All values below are estimates from a machine-learned model of what the named method would give, not calculations or measurements. Some random noise has been added.

We report the estimated r2SCAN relaxed film-substrate work of separation for a layer of Sr(111) on a substrate of anti-CdI2-type Ta2C(01-11) with N at an areal density of 5.0 nm^-2 sandwiched between them (remark: not checked against measurements) as about 1.9 J/m2.
We consider a layer of Cu(111) on a substrate of HfN(001) (rock salt structure) with 1.2e15 S atoms per square centimetre sandwiched between them (remark: this method has passed no lab check, and failed one on pairs that react), for which the estimated r2SCAN+rVV10 work of separation after relaxation is 1.92 J/m².
Estimated r2SCAN | a layer of Pt3Sn(111) on a substrate of V-ended VB2(0001) (aluminium diboride structure) with 3.0 atoms/nm² of Cr sandwiched between them (remark: not checked against measurements) | relaxed work of adhesion | about 4.55 J/m²
Evaluating the pairing energy (isolated neutral defects minus neutral pair, positive if bound) for a single Al interstitial and the Cu interstitial side by side in silicon with estimated HSE06 gives 0.8 eV.
We consider ζ-Fe2N-type Mo2C(111) coated with CuZn(110), with 9.5e14 F atoms per square centimetre at the boundary (remark: not checked against measurements), for which the estimated r2SCAN relaxed adhesion energy (work per area to split the interface, minimized over which surface keeps the impurity) is 0.78 J/m².
